* CuZn2AlBr4 (I-42m): ML-HSEsol (remark: without LO-TO splitting) maximum zone-center phonon frequency (no LO-TO splitting) 390 cm⁻¹
* Nb5Pd4Au (P4/mmm): ML-r²SCAN estimated bandgap energy 0.0 eV
* Y2Au3Al4Sn (P-4m2): ML-r²SCAN bulk elastic modulus 102 GPa
* KUH2Br8 (P-1): ML-r2SCAN+rVV10 average lattice thermal conductivity κL at 300 K without isotope scattering (Boltzmann transport equation, r2SCAN) 0.4 W m-1 K-1
* KScOF2 (P4/mmm): ML-r²SCAN low-frequency dielectric constant 18
* BaCaO2 (Cmcm), (010) face: ML-RPBE E_ads(H) from RPBE 0.4 eV
* Al2Ge2O7 (C2/c), interstitial Au: an ML model of the study of a defect (r2SCAN, against HSE06's band edges, with one trapped carrier's self-interaction removed) (remark: further charges may be stable) energy of formation of the defect with the Fermi energy at the gap centre, in the growth limit that favours it 2.7 eV
* GeI2 (germanium(II) iodide) (Pca21): ML-r2SCAN+rVV10 bulk elastic modulus 14 GPa